ML-r²SCAN predicts that SrMgTiPt2 (I-4m2) has an incompressibility K of 94 GPa.
ML-r²SCAN predicts that Ta3MnFe2Co6 (Cmmm) has an incompressibility K of 213 GPa.
ML-r2SCAN+rVV10 gives CaBaGe2S6 (C2/c) an incompressibility K of 38 GPa.
ML-r2SCAN+rVV10 gives Ca4MoO (Cm) an incompressibility K of 32 GPa.
ML-r²SCAN predicts that Ag13CrGe3S16 (Pm) has an incompressibility K of 52 GPa.
ML-r²SCAN predicts that Hf6Co7Ga16 (Fm-3m) has an incompressibility K of 143 GPa.
ML-r²SCAN gives Sr2Ru2Si2C (C2/m) an incompressibility K of 68 GPa.
ML-r²SCAN predicts that Y3SbTe2 (Immm) has an incompressibility K of 64 GPa.